Estimates, from a fitted model

ML-estimated band-gap energy [eV]:
Cs₂ZnS₂ | 4.0
Ba2Na3AlSiSe7 | 3.0
Ni₀.₃Mn₀.₇Se₂ | 0.9
Fe3Ag6SbTe6S4 | 0.41
ScZnAgS₃ | 2.1
Al₂GdO₄Cl | 6.2
MoS₀.₁Se₁.₉ | 1.5
KBaSb | 1.2
orthorhombic Ba₂Nb₁.₉₇Ta₀.₀₃O₇ (space group Cmc2₁, No. 36) | 3.8
Al2Zn0.75Cd0.25S4 | 3.7
Cd0.75In2.1Ag0.2Te3.6Se0.4 | 1.0
SnGe₂H₈NO₃ | 3.7
Lu0.57Pr0.43VO4 | 3.4
Sn₀.₁Ge₀.₉S | 1.5
Sr3EuAlO6 | 3.4
Ba₃Li₂(GeS₄)₂ | 3.3
MgAg₂(PS₃)₂ | 2.7
DyTe₃Tl | 0.55
GdTe₁.₉₈AgS₀.₀₂ | 1.1
RbGe0.96Pb0.04B3O7 | 4.6
Dy₃AlSe₆ | 2.2
Sr₂ZnO₃ | 4.1
Ba2TmTaO6 | 4.5
PbH5SI1.9Br1.1N2 | 2.2